Compound	Functional	Remark	Work of separation [J m⁻²]
Sc (0001)–V-terminated V₃Si (001) (A15 structure) interface	ML-r2SCAN+rVV10	this method failed a lab check	3.58
CuZn(110) on Ti2N(110) (anti-rutile structure)	ML-r2SCAN+rVV10	this method failed a lab check	3.02
Sn (100)–Zr-terminated SrZrO₃ (010) (orthorhombic perovskite structure) interface	ML-r2SCAN+rVV10	this method failed a lab check	0.67
Pb(001) on TiO2(101) (rutile structure)	ML-r2SCAN+rVV10	this method failed a lab check	0.45
AgMg (110)–Li₂O (111) (antifluorite structure) interface	ML-r2SCAN+rVV10	this method failed a lab check	0.44
Ir (111)–NaTaO₃ (010) (orthorhombic perovskite structure) interface	ML-r2SCAN+rVV10	this method failed a lab check	0.68
Os (0001)–CuAlO₂ (011̄2) (delafossite structure) interface	ML-r2SCAN+rVV10	this method failed a lab check	1.56
Al (001)–O-terminated PdCoO₂ (0001) (delafossite structure) interface	ML-r2SCAN+rVV10	this method failed a lab check	4.32
Co (0001)–CoSi₂ (111) (fluorite structure) interface	ML-r2SCAN+rVV10	this method failed a lab check	3.94
TiN (001)–Li₂O (110) (antifluorite structure) interface	ML-r2SCAN+rVV10	this method failed a lab check	1.05
Ag (001)–Re-terminated ReB₂ (0001) (rhenium diboride structure) interface	ML-r2SCAN+rVV10	this method failed a lab check	2.84
Pt₃Sn (111)–B₂O₃ (011̄1) (trigonal boria structure) interface	ML-r2SCAN+rVV10	this method failed a lab check	0.36